an ML model of the study of a defect (r²SCAN+rVV10, against HSE06's band edges) predicts that N on Se's site in HgSe in P3221 (remark: further charges may be stable) has a defect's formation energy in mid-gap, under the growth that favours it of 3.90 eV.
an ML model of the study of a defect (r²SCAN+rVV10, against HSE06's band edges) gives a Br dopant on an As site in ordered In0.5Ga0.5As in P-4m2, No. 115 (remark: further charges may be stable) a defect's formation energy in mid-gap, under the growth that favours it of 0.68 eV.
ML-r²SCAN with HSE06 band edges predicts that a Ti substitutional on Bi (TiBi) in Bi2 O3 in P21/c (defect formation energy minimized over growth conditions) (remark: further charges may be stable) has a formation energy with Fermi level in mid gap of 1.31 eV.
ML-r²SCAN with HSE06 band edges predicts that an In substitutional on Cd (InCd) in ordered Cd0.125Zn0.875Se in F-43m (defect formation energy minimized over growth conditions) (remark: further charges may be stable) has a formation energy with Fermi level in mid gap of -0.27 eV.
an ML model of the study of a defect (r²SCAN, against HSE06's band edges) predicts that a C interstitial (C_i) in Cu1 Ge12 P3 Si16 in P1 (remark: further charges may be stable) has a defect's formation energy in mid-gap, under the growth that favours it of 3.35 eV.
ML-r²SCAN with HSE06 band edges gives Co on Zn's site in ZnMo2O7 in P21 (in the growth that favours it most) (remark: further charges may be stable) a formation energy with Fermi level in mid gap of 0.05 eV.
ML-r²SCAN+rVV10 with HSE06 band edges gives a Nb substitutional on Mo (NbMo) in Cu2 Mo1 S4 in I-42m (defect formation energy minimized over growth conditions) (remark: further charges may be stable) a formation energy with Fermi level in mid gap of 0.49 eV.
an ML model of the study of a defect (r²SCAN+rVV10, against HSE06's band edges) predicts that an As substitutional on Se (AsSe) in ordered Sb2Se2.25S0.75 in P-1 (remark: further charges may be stable) has a defect's formation energy in mid-gap, under the growth that favours it of 0.51 eV.
an ML model of the study of a defect (r²SCAN, against HSE06's band edges) gives a Zr substitutional on Lu (ZrLu) in Lu1 O4 Ta1 in P2/c (remark: further charges may be stable) a defect's formation energy in mid-gap, under the growth that favours it of -1.26 eV.
ML-r²SCAN+rVV10 with HSE06 band edges predicts that a F substitutional on O (FO) in C14H17NO5 in P21 (defect formation energy minimized over growth conditions) (remark: further charges may be stable) has a formation energy with Fermi level in mid gap of 1.56 eV.
ML-r²SCAN with HSE06 band edges predicts that a C substitutional on O (CO) in B2 Bi1 O6 Sc1 in R-3 (defect formation energy minimized over growth conditions) (remark: further charges may be stable) has a formation energy with Fermi level in mid gap of 5.34 eV.
ML-r²SCAN with HSE06 band edges predicts that a Ta-on-Nd antisite defect (TaNd) in Nd1 O25 Ta1 W3 Zr6 in P-1 (defect formation energy minimized over growth conditions) (remark: further charges may be stable) has a formation energy with Fermi level in mid gap of -0.44 eV.